ML estimates for known or invented materials (not first-principles results).

| compound | symmetry | case | functional | remark | result |
|---|---|---|---|---|---|
| cubic SrO(100) on X1-La2SiO5(10-1) | - | - | ML-r2SCAN+rVV10 with HSE06 band edges | - | valence offset (film less substrate) 0.91 eV |
| Fm-3m ThO2(110) on Fm-3m Cu(100) | - | - | ML-r2SCAN+rVV10 | this method failed a lab check | work of separation 1.20 J/m² |
| MgAg on GaN(10-10) | - | - | ML-r2SCAN | - | interface energy 0.94 J/m² |
| ZnH2F14As2 | P-1 | - | ML-r2SCAN+rVV10 | - | hole mass 13.3 m_e |
| Zr | P63/mmc | P as a dilute alloying solute | ML-r2SCAN | - | heat of solution from its element -1.48 eV |
| TiSi(001) with an Au(001) overlayer | - | - | ML-r2SCAN+rVV10 | this method failed a lab check | work of separation 2.81 J/m² |
| Pd4La2CaAs4 | Pmmm | - | ML-r2SCAN | - | shear modulus 40.9 GPa |
| AlMoZr | Amm2 | (100) surface plane | ML-r2SCAN | - | adsorption energy of H2O by r2SCAN -0.93 eV |
| Zr4Ge3Si | R-3m | Ge and Si on each other's sites, charge: 0 | ML-r2SCAN | - | energy to exchange two nearby atoms -0.03 eV |
| a-Ge21Se61S18 (at.%) | - | - | ML-r2SCAN+rVV10 | a learned potential made the glass | density 3.79 g/cm³ |
| VZr2 | P6/mmm | (10-12) surface plane | ML-r2SCAN | - | work function 3.54 eV |
| C7H6MnN4O2 | P21/c | - | ML-r2SCAN+rVV10 | - | energy of formation -0.22 eV per atom |